Surrogate-model predictions

| compound | symmetry | system | functional | result |
|---|---|---|---|---|
| ZnGaInO4 | P2/m | nearest-neighbor Ca_{Zn}–Hf_{Zn} pair, ordered alloy | ML-HSE06 hybrid DFT | complex binding energy (> 0 is attractive) for neutral pair from neutral constituents 0.16 eV |
| wurtzite AlN | P63mc | Ca on Al's site next to interstitial N | estimated HSE06 hybrid DFT | complex binding energy (> 0 is attractive) for Ca_{Al} (q = 0) + N_{i} (q = +2) ⇌ (Ca_{Al}–N_{i}) (q = +2) 1.77 eV |